Machine-learning estimates for real and hypothetical materials (not simulated directly):

Calculations on BiSnTc4Ti6 [No. 164] with ML-r2SCAN yield a width of hyperbolic range of 0.000 eV.
Calculations on Co4Sr2SbAs3 [No. 115] with ML-r2SCAN yield a width of hyperbolic range of 0.000 eV.
Calculations on CuBe2Ge3 [No. 156] with ML-r2SCAN yield a width of hyperbolic range of 0.005 eV.
With ML-r2SCAN+rVV10, we obtain for Cu3SbTe4 [No. 31] a width of hyperbolic range of 0.000 eV.
With ML-r2SCAN, we obtain for Sr5(PO4)3 [P63/m] a width of hyperbolic range of 0.588 eV.
With ML-r2SCAN, we obtain for Hf2ZrZnAu2Al3 [Amm2] a width of hyperbolic range of 0.000 eV.
Calculations on Au6Zn [R-3m] with ML-r2SCAN yield a width of hyperbolic range of 0.000 eV.
Calculations on Pt2ReTa4 [No. 11] with ML-r2SCAN yield a width of hyperbolic range of 0.000 eV.